Estimated by a model fitted to DFT

Ti5Al2C3(0001)/YIr2(110) by ML-predicted r2SCAN+rVV10 → separation work 4.81 J/m2
ScPd3(100)/Ta3S2(010) by ML-predicted r2SCAN+rVV10 → separation work 1.58 J/m2